formula	space group	system	functional	ionization potential [eV]
KAl2Ga2CN3	P-1	(010) surface	ML-r2SCAN	2.37
(0 0 1) barium carbonate surface	No. 11	-	ML-r2SCAN	5.32
(11-20) HgGa4As4S surface	No. 160	-	ML-r2SCAN	5.38
(1 2 0) ScSb5O14 surface	No. 4	-	ML-r2SCAN	7.30
(0 0 1) InCrTe4 surface	No. 14	-	ML-r2SCAN	4.97
(0 1 0) barium metagermanate surface	No. 2	-	ML-r2SCAN	5.30
(2 -1 0) KSnTeSe2 surface	No. 2	-	ML-r²SCAN+rVV10	5.06
davidlloydite (Zn3(AsO4)2·4H2O)	-	(1 0 0) slab	ML-r²SCAN+rVV10	7.31
(2 0 -1) cesium cadmium orthophosphate surface	No. 4	-	ML-r2SCAN	5.41
(1 1 -1) Sn2Sb2O7 surface	No. 4	-	ML-r²SCAN+rVV10	5.94
(1 0 0) Ruddlesden–Popper Sr3Sn2O7 surface	No. 36	-	ML-r2SCAN	4.46
(1 1 0) beryllium selenide surface	No. 216	-	ML-r2SCAN	6.26